Values estimated by a neural network (not calculations).

ML-r²SCAN+rVV10 gives Pnma YScO3(100) on P3121 Se(10-10) (remark: this method failed a lab check) a work of interfacial separation of 0.48 J m⁻².
ML-TASK gives SrYScTe₄ in C2/m a predicted band gap of 1.38 eV.
ML-r²SCAN with hybrid band edges predicts that the a-Tm₀.₈Y₀.₂O₁.₅–SiGe interface (remark: a learned potential made the glass; this method failed a lab check; 4f levels left out) has a CBO (barrier for electrons) of 2.06 eV.
ML-r2SCAN meta-GGA gives BaSr₂Cu₆Ge₃S₁₂(100) surface in I222 a surface energy σ of 0.41 J m⁻².
ML-r2SCAN meta-GGA gives TiNb₃Mn₈ in P3m1 a predicted band gap of 0.00 eV.
ML-r2SCAN meta-GGA predicts that Au₂SiBi in R3̄m has a predicted band gap of 0.00 eV.
ML-r2SCAN meta-GGA gives Rb₂SnTe₄(101) surface in Pnma a valence band maximum below the vacuum level of 4.25 eV.
ML-r²SCAN+rVV10 with HSE06 band edges gives cubic IrP₃(100) covered by rhombohedral RbSmS₂(112̄0) (remark: 4f levels left out) a hole barrier from RbSmS₂ into IrP₃ of -2.33 eV.
ML-r2SCAN meta-GGA predicts that Gd₂Ni₂Ag₃Au₂ in P2/m has a shear modulus of 36.5 GPa.
ML-HSE06 hybrid DFT predicts that YSiRhO₅ in C2/c has a predicted band gap of 2.83 eV.
ML-r2SCAN meta-GGA gives VZn₃ on an O-terminated diamond(110) substrate a γ_int of -1.37 J m⁻².
ML-r²SCAN+rVV10 gives a bilayer of Ti₂PTe₂ (remark: this method failed a lab check) an interlayer separation energy of 0.371 J m⁻².